Surrogate-model predictions

{"formula": "monoclinic hafnium oxide", "case": "Cu-Al pair (Cu_i–Al_Hf)", "xc": "surrogate hybrid DFT (HSE06)", "remark": "shallow levels aren't counted", "donor level (1+/0) above E_v [eV]": 2.87}
{"formula": "zincblende indium phosphide", "case": "C-P pair (C_i–P_In)", "xc": "surrogate hybrid DFT (HSE06)", "remark": "shallow levels aren't counted", "double donor level (2+/1+) above E_v [eV]": 0.47}
{"formula": "rhombohedral LaAlO3", "sg": "R-3c", "case": "Ag on Al's site next to Hf on Al's site", "xc": "surrogate hybrid DFT (HSE06)", "remark": "shallow levels aren't counted", "acceptor level (0/1-) above E_v [eV]": 1.32}
{"formula": "4H-silicon carbide", "case": "Cl-Cl pair (Cl_C–Cl_C)", "xc": "estimated hybrid DFT (HSE06)", "remark": "shallow levels aren't counted", "acceptor level (0/1-) above E_v [eV]": 3.05}
{"formula": "wurtzite aluminum nitride", "sg": "P63mc", "case": "Zn-Y pair (Zn_Al–Y_Al)", "xc": "estimated hybrid DFT (HSE06)", "remark": "shallow levels aren't counted", "acceptor level (0/1-) above E_v [eV]": 1.02}
{"formula": "wurtzite gallium nitride", "sg": "P63mc", "case": "Cu-Zr pair (Cu_i–Zr_Ga)", "xc": "ML-hybrid DFT (HSE06)", "remark": "shallow levels aren't counted", "transition level (2+/0) above E_v [eV]": 2.5}
{"formula": "sapphire (alumina)", "case": "Na-Be pair (Na_Al–Be_Al)", "xc": "ML-predicted hybrid DFT (HSE06)", "remark": "shallow levels aren't counted", "triple acceptor level (2-/3-) above E_v [eV]": 2.69}
{"formula": "periclase (magnesium oxide)", "case": "Ti-Ti pair (Ti_Mg–Ti_Mg)", "xc": "ML-estimated hybrid DFT (HSE06)", "remark": "shallow levels aren't counted", "transition level (4+/3+) above E_v [eV]": 2.11}
{"formula": "monoclinic ZrO2", "sg": "P21/c", "case": "interstitial Cu next to interstitial vanadium (V, which isn't a vacancy)", "xc": "estimated hybrid DFT (HSE06)", "remark": "shallow levels aren't counted", "transition level (6+/5+) above E_v [eV]": 0.26}
{"formula": "zincblende gallium arsenide", "sg": "F-43m", "case": "Li-F pair (Li_i–F_As)", "xc": "estimated hybrid DFT (HSE06)", "remark": "shallow levels aren't counted", "transition level (3+/1+) above E_v [eV]": 0.29}
{"formula": "wurtzite zinc oxide", "case": "Ti-Fe pair (Ti_Zn–Fe_Zn)", "xc": "ML-predicted hybrid DFT (HSE06)", "remark": "shallow levels aren't counted", "triple donor level (3+/2+) above E_v [eV]": 0.81}
{"formula": "beta-silicon nitride", "sg": "P63/m", "case": "H-Be pair (H_i–Be_i)", "xc": "ML-predicted hybrid DFT (HSE06)", "remark": "shallow levels aren't counted", "transition level (3+/1+) above E_v [eV]": 1.17}
{"formula": "2H-MoS2", "sg": "P63/mmc", "case": "Ga on Mo's site next to a vacancy of Mo", "xc": "ML-estimated hybrid DFT (HSE06)", "remark": "shallow levels aren't counted", "triple acceptor level (2-/3-) above E_v [eV]": 0.87}
{"formula": "silicon-I", "case": "Pd-Ag pair (Pd_Si–Ag_Si)", "xc": "ML-hybrid DFT (HSE06)", "remark": "shallow levels aren't counted", "acceptor level (0/1-) above E_v [eV]": 0.62}
{"formula": "HfZrO4", "sg": "Pc", "case": "Ti on Hf's site next to interstitial Co, an ordered alloy", "xc": "ML-hybrid DFT (HSE06)", "remark": "shallow levels aren't counted", "triple donor level (3+/2+) above E_v [eV]": 1.65}
{"formula": "quartz (silica)", "sg": "P3221", "case": "K-P pair (K_i–P_O)", "xc": "surrogate hybrid DFT (HSE06)", "remark": "shallow levels aren't counted", "double donor level (2+/1+) above E_v [eV]": 1.84}